Estimates, from a fitted model

Columns: ML-estimated formation enthalpy [eV/atom]; ML-estimated average volume per atom [Å³]; ML-estimated highest phonon frequency [cm⁻¹]; ML-estimated heat conductivity [W/(m K)]
MoO: -1.40 11.2 430 27.9
Ca4Mg3F14 (#189): -4.09 12.3 500 4.43
CdAlSiO4F: -2.92 11.0 1000 3.79
BiCu2: 0.07 17.1 190 37.4
KSiCl5: -1.72 29 550 0.78
La3IO4: -3.54 20 520 3.58
Fe4O: -0.40 11.5 490 14.0
Si0.99Ga0.01O2: -3.13 13.2 1200 6.5